TiZnCoSiGe2Os (Cm, No. 8)
functional: ML-r²SCAN
interband part of Im ε(ω) at a photon energy of 1.5 eV: 21.4